Estimates, from a fitted model

For each compound: ML-estimated bandgap [eV]; ML-estimated melting temperature [K]
lutetium ytterbium vanadium oxide Lu0.9Yb0.1VO4 = 3.80 2000
CaH2SO5 = 7.74 910
rubidium magnesium tin antimonide Rb2Mg3SnSb4 = 0.61 1000
ZnRb2Ge3S8 = 3.23 960
AgLaSi0.96Ge0.04S4 = 3.27 1400
GaInCdBa4Te8 = 1.34 1300
EuSeF = 1.73 1600
Tb0.8Y1.2Ti2O7 (space group Fd-3m) = 3.55 2100
barium lutetium aluminum oxide Ba2LuAl3O8 = 6.01 2100
Cd2GeS4 = 2.67 1300
LuNi2S4 = 0.58 1400
Si3As2O11 = 6.08 1200
holmium iron chromium oxide HoFe0.1Cr0.9O3 = 2.70 2500
Cd5Er6S7O7 = 2.94 1700
PbBrO2Cl = 3.25 580
magnesium cadmium scandium selenide Mg0.95Cd0.05Sc2Se4 = 2.23 1700
FeSbSe = 0.26 1300
Ge3MgNb1.98Pt0.02O9 = 2.60 1300
KTbS0.8Se3.2 = 1.81 1200
CuPO2 = 3.39 770
TeCl = 1.74 450
CsH0.06F0.94 (space group Fm-3m, No. 225) = 9.29 900
scandium lutetium sulfide Sc1.99Lu0.01S3 (space group C2/m, No. 12) = 2.16 1900
Sr1.664Ca0.1H2.529I = 3.31 1100
GaCu0.97Ca0.03O2 (space group R-3m) = 2.63 1700
La3GeAgSe7 (space group P63) = 1.99 1500
La5P5Se9I9Cl3 = 2.24 910
LiTa3(LaSe3)4 = 0.75 1600
ordered BaTe0.25S0.75 = 3.39 2200
CrNd2Pb6O12 = 2.04 1200
SrSe0.4S0.6 (space group Fm-3m) = 3.94 2300
barium lithium niobium oxide BaLi2Nb2O7 = 3.38 1600